Estimates, from a fitted model

For each compound: ML-estimated static dielectric constant ε(0); ML-estimated atomic volume [Å³]; ML-estimated enthalpy of formation from the elements [eV/at.]
Zn5.34GaSn0.66O8: 9.5 11.76 -1.88
AgFeK2O3: 10.3 17.54 -1.40
CdPb2Br2O2: 19.8 23.4 -1.17
Ho2Pb2S7: 38.1 23.4 -1.22
CuP2N4: 8.0 10.74 -0.34
AgAlO6Si2: 8.0 11.01 -2.78
H4O4SSm4Sr: 16.6 14.68 -2.46
GdMg2NbO6: 19.3 11.53 -3.24